| Formula | Theory | Mass density ρm [g/cm3] |
|---|---|---|
| a-Te37Se29As23Si8Ge3 | an ML model of a learned potential | 4.61 |
| a-Se53S31Ga12As4 | an ML model of a learned potential | 3.61 |
| a-Te58As36Sb6 | an ML model of a learned potential | 5.54 |
| amorphous Al47Si38Sr15 oxide | an ML model of a learned potential | 2.86 |
| a-SiO2-Al2O3-SrO (molar ratio 53.3:18.3:28.4) | an ML model of a learned potential | 3.00 |
| a-La2O3-SiO2-Al2O3 (molar ratio 38.9:41.3:19.8) | an ML model of a learned potential | 4.67 |
| amorphous Al81Se19 oxide | an ML model of a learned potential | 3.23 |
| amorphous Si52La36Mg12 oxide | an ML model of a learned potential | 4.07 |
| a-SiO2-Ta2O5-La2O3 (molar ratio 63.9:19:17) | an ML model of a learned potential | 4.88 |
| amorphous Si16Ga11Se60S13 | an ML model of a learned potential | 3.47 |
| amorphous S61Ta39 oxide | an ML model of a learned potential | 4.38 |
| a-Ge60Te29Sb7As4 | an ML model of a learned potential | 5.25 |
| a-Si0.93Ta0.07O1.43N0.4 | an ML model of a learned potential | 2.86 |
| amorphous As23Ge19Te58 | an ML model of a learned potential | 5.22 |
| a-Sb66Si25Ga9 | an ML model of a learned potential | 5.20 |
| a-Al0.63Si0.37O0.93N0.5 | an ML model of a learned potential | 2.87 |
| a-As56Sb44 | an ML model of a learned potential | 5.47 |
| amorphous Ta49Si26La25 oxynitride with 29% N | an ML model of a learned potential | 6.09 |
| amorphous Ta57Sb43 oxide | an ML model of a learned potential | 5.59 |
| a-Si0.73Ta0.17Al0.1O1.15N0.59 | an ML model of a learned potential | 3.65 |
| a-Te31S26Si20As17Sb6 | an ML model of a learned potential | 3.72 |
| a-Ge61As39 | an ML model of a learned potential | 4.88 |
| a-Te65Sb22Ge13 | an ML model of a learned potential | 5.82 |
| a-Ge46Te29As16Se9 | an ML model of a learned potential | 5.10 |